Machine-learning estimates, not calculations

Crystal; Space group; Case; Theory; Migration barrier [eV]
BAs; F-43m; Be migration by the interstitial mechanism, zinc-blende, charge 0; surrogate r²SCAN; 1.04
zinc-blende aluminum arsenide; No. 216; Pᵢ diffusion, charge state +3; estimated HSE06; 1.54